Nb$_2$MoO$_8$ (space group P1) by ML-DFT (r2SCAN) => high-frequency relative permittivity 5.01
Si(PO$_4$)(OH) (space group C2/c) by ML-DFT (r2SCAN) => electron effective mass 0.49 m_e